| Crystal | Symmetry | Theory | Predicted min. direct gap (incl. SOC) [eV] |
|---|---|---|---|
| K8As2Te | Immm | ML-r2SCAN+rVV10 | 0.86 |